{"compound": "K2AtBr", "space_group": "P3m1", "method": "ML-r2SCAN+rVV10 shifted to the HSE06 gap", "long-wavelength index of refraction": 1.72}
{"compound": "Fe2As2H34C29O10", "space_group": "I41md", "method": "ML-r2SCAN+rVV10 shifted to the HSE06 gap", "long-wavelength index of refraction": 1.71}
{"compound": "CdCs2Br3Cl", "space_group": "Immm", "method": "ML-r2SCAN+rVV10 shifted to the HSE06 gap", "long-wavelength index of refraction": 1.77}
{"compound": "LuYGd2Sb4O16", "space_group": "I-4m2", "method": "ML-r2SCAN shifted to the HSE06 gap", "long-wavelength index of refraction": 1.93}